Estimates, from a fitted model

For each compound: ML-estimated compression modulus [gigapascals]; ML-estimated shear modulus [gigapascals]; ML-estimated thermal conductivity k [W/(cm K)]
CoPd14Se11 = 113 34 0.066
NH4Ta4O6I = 88 48 0.0437
SmSi3Pt = 132 68 0.194
Fe4P12Br = 131 110 0.087
Li2PSiO5 = 90 57 0.0458
Sm4W2O = 85 33 0.0131
Sm3Fe5O12 = 157 70 0.0481
Rb3SiIr2 = 23.0 9 0.0469
Ag3Al = 103 28 1.34
MnFe5Sb12P4 = 94 59 0.0207
TaCr2Te8Nb = 38.7 22 0.0171
Bi0.57Ca0.43FeO3 = 138 66 0.0272
Sc2N = 123 67 0.250
orthorhombic Al3Sn4.3Mg0.7 (Cmmm, No. 65) = 54 23 0.255
Al5LaCo = 88 62 0.322
Ce0.95Er0.05 = 21.6 13 0.086
ErIn5Ir = 86 43 0.426
W2Y2C = 135 62 0.108
rhombohedral Mo0.57Ta0.43Se2 (R3m, No. 160) = 51 30 0.064
TiVAlOs = 197 100 0.134
Ca4Al23 = 65 31 0.484
Ti0.43As0.43Al0.1V0.04 = 122 75 0.0322
BiTeF = 35.5 13 0.0108
ZrMoCo = 176 55 0.153